Properties predicted by machine learning for real and hypothetical materials.

formula, space group, case, method, remark, result
Zn3Sn4, C2/m, -, ML-r2SCAN, -, orientation-averaged linear expansion coefficient α(300 K) 19.3 10⁻⁶/K
"HfO2–Lu3Pd interface, with 4.5 O/nm² at the interface", -, -, ML-r2SCAN, a learned potential made the glass, unrelaxed W_sep 4.21 J/m²
TiAl(101) contact to Fe2O3(01-12), -, -, ML-r2SCAN+rVV10 with HSE06 band edges, this method failed a lab check, n-SBH 1.03 eV
RhSi, Pnma, -, ML-r2SCAN, -, orientation-averaged linear expansion coefficient α(300 K) 8.5 10⁻⁶/K
"Si–Mg–O glass (27.8 at.% Si, 8.3 at.% Mg and 63.9 at.% O)", -, -, ML-r2SCAN, a learned potential made the glass, predicted E_g including tail states 4.49 eV
FeRhO3, "P2_1, no. 4", -, ML-r2SCAN+U, -, modulus of rigidity 82 GPa
Tl2PtS2, "Pbam, no. 55", "Tl interstitial migration, ion charge: 1, path: the easiest", ML-r2SCAN on a learned potential's paths, -, migration energy barrier 0.27 eV
CrF3 (chromium(III) fluoride), "Pm-3m, no. 221", vacant F site, ML-HSE06, further charges may be stable, (-1/0) defect level above the top of the valence band 4.70 eV
"InAsP (P fraction 0.1875)/InAlP (In fraction 0.8125) heterojunction, coherently strained to (110)-oriented GaP", -, -, ML-HSE06+SOC, this method failed a lab check, CBM of In0.8125Al0.1875P relative to InAs0.8125P0.1875 0.56 eV
DyScSb, "P4/nmm, no. 129", -, ML-r2SCAN+rVV10, -, modulus of rigidity 46.6 GPa
GeAs glass (atomic ratio Ge:As = 67:33), -, -, ML-r2SCAN+rVV10, a learned potential made the glass, energy of formation from the elements 0.13 eV atom⁻¹
Ra2HfSe8S9, "P2_1, no. 4", -, ML-r2SCAN, -, ε_∞ (r2SCAN) 6.03
Sr4Mg3F14, "P-62m, no. 189", -, ML-r2SCAN, -, ε_∞ (r2SCAN) 2.16
P63/mmc V2AlC(10-10) on P-43m Cu3NbSe4(100), -, -, ML-r2SCAN+rVV10, this method failed a lab check, work of separation 1.06 J/m²
(110) ZrAuGa surface, "F-43m, no. 216", -, ML-r2SCAN, -, VBM depth below vacuum 4.18 eV
Ca2GaNbO6, "Fm-3m, no. 225", substitutional W impurity at the Nb site, ML-r2SCAN with HSE06 band edges, further charges may be stable, (0/+1) defect level above the top of the valence band 3.97 eV
BaY2Sb2, P4/mbm, -, ML-r2SCAN, -, E_form -1.09 eV atom⁻¹
Al2CuO3, "C2/m, no. 12", -, ML-r2SCAN, -, bulk modulus K 178 GPa
"Si–Ta–O–N glass (29.2 at.% Si, 4 at.% Ta, 63.4 at.% O and 3.3 at.% N)", -, -, ML-r2SCAN, a learned potential made the glass, form. energy -2.79 eV atom⁻¹
amorphous SiO2/HfO2 with an oxide layer of 50% Ti and 50% Gd, -, -, ML-r2SCAN, a learned potential made the glass; this method failed a lab check; the HfO2 is largely crystalline, change in threshold voltage -0.217 V
InAl3N4, "Cm, no. 8", "neutral vacant In site, In-rich conditions", ML-r2SCAN, -, formation energy 5.32 eV
Sr0.6Sc0.4O1.2 on 4H-SiC, -, -, ML-r2SCAN with hybrid band edges, a learned potential made the glass; this method failed a lab check, conduction-edge offset (Sr0.6Sc0.4O1.2 minus 4H-SiC) -0.04 eV
Fr2CsZnF6, P-3m1, -, ML-r2SCAN, -, predicted band gap E_g 0.00 eV
β-Al0.75Ga1.25O3/β-Al1.5Ga0.5O3 on β-Al1.25In0.5Ga0.25O3(001), -, -, an ML model of a dielectric-dependent hybrid+SOC, this method failed a lab check, CBM of β-Al1.5Ga0.5O3 relative to β-Al0.75Ga1.25O3 0.63 eV